Within ML-r²SCAN, the Au host with Cr solute at T = 750 K is found to have a GB segregation free energy of -0.1 eV.